crystal	space group	case	theory	result
CoO2Rb2	No. 72	at 300 K	ML-r²SCAN+rVV10	monoisotopic lattice thermal conductivity 1.4 W/m-K
Al6MoO12	No. 2	temperature: 300	ML-r²SCAN	average lattice thermal conductivity κL at 300 K without isotope scattering (Boltzmann transport equation, r2SCAN) 7 W/m-K
Al2Os3SiSn2	No. 118	temperature: 300	ML-r²SCAN	average lattice thermal conductivity κL at 300 K without isotope scattering (Boltzmann transport equation, r2SCAN) 2.0 W/m-K
C12H12O4	No. 12	at 300 K	ML-r²SCAN	monoisotopic lattice thermal conductivity 2.7 W/m-K
ScGaTeO6	P-31c	at 300 K	ML-r²SCAN	monoisotopic lattice thermal conductivity 11 W/m-K
As3B6Se15Y7	No. 9	at 300 K	ML-r²SCAN	monoisotopic lattice thermal conductivity 0.7 W/m-K
Ge2SeS	R3	-	ML-r²SCAN+rVV10	average lattice thermal conductivity κL at 300 K without isotope scattering (Boltzmann transport equation, r2SCAN) 4 W/m-K
Bi4In3Mg2Sb3Se11	No. 64	temperature: 300	ML-r²SCAN+rVV10	average lattice thermal conductivity κL at 300 K without isotope scattering (Boltzmann transport equation, r2SCAN) 0.9 W/m-K